# Approximate values from a learned model for known or invented materials (not first-principles results)

Compound; Space group; System; Theory; Remark; Result
triclinic Sb4O7; P-1, #2; -; ML-DFT (r2SCAN); -; electron effective mass 1.0 m_e
Be2GeON2; P63mc; -; ML-DFT (r2SCAN); -; electronic permittivity 4.3
monoclinic Cs3NdO3; C2/m, #12; -; ML-DFT (r2SCAN); -; electronic permittivity by r2SCAN 3.4
tetragonal Y2PbTe; I4_1/amd, #141; -; ML-r2SCAN+rVV10; -; bulk modulus 59 GPa
CdS0.375Se0.25Te0.375/Al0.3125Ga0.6875As0.8125P0.1875 on GaAs(001); -; -; ML-HSE06 + spin-orbit coupling; this method failed a lab check; hole barrier from the first layer into the second 0.0 eV
interface of In0.125Ga0.875P0.75Sb0.25 with GaAs0.8125Sb0.1875, strained to In0.5625Al0.4375Sb (001); -; -; ML-HSE06 + spin-orbit coupling; this method failed a lab check; electron barrier from the first layer into the second -0.2 eV
monoclinic Na4HfScPSe7S; Cm, #8; V_S; ML-hybrid DFT (HSE06); further charges may be stable; transition level above valence band (+1/0) 0.8 eV
orthorhombic Sc2Ni(001) surface; Pnma, #62; -; ML-DFT (r2SCAN); -; work function 2.9 eV
ZrTi3Se6; R-3; (10-11) surface; ML-RPBE; -; adsorption energy of H by RPBE 0.2 eV
Pmc21 AlInN2(010) [wurtzite (10-10)] on Fm-3m Au(111), fit 2; -; -; ML-r2SCAN+rVV10; this method failed a lab check; work of separation 1.8 J/m²
glassy Ba0.59Hf0.41O1.41; -; -; ML-r2SCAN with HSE06's shift; "a learned potential made the glass; this method failed a lab check"; estimated Tauc gap 4.9 eV
amorphous Hf66Ta18Mo16 oxide; -; -; ML-DFT (r2SCAN); a learned potential made the glass; static dielectric constant 18
orthorhombic Mg14CdZnO16; Pmmm, #47; -; ML-DFT (r2SCAN); -; static dielectric constant 12
tetragonal CH4PdWS4; I-4, #82; -; ML-hybrid DFT (HSE06); -; electronic permittivity 5.2
amorphous Si53La26Nb21 oxynitride with 59% N; -; -; ML-r2SCAN+rVV10; a learned potential made the glass; density 4.6 g/cm³
single-layer BiOI/VTe2; -; -; ML-r2SCAN+rVV10 with HSE06 band edges; this method failed a lab check; electron barrier 0.0 eV